At the ML-r2SCAN meta-GGA level, Na2VO3 (C2/m, no. 12) shows an ion-clamped dielectric constant (r²SCAN) of 4.21.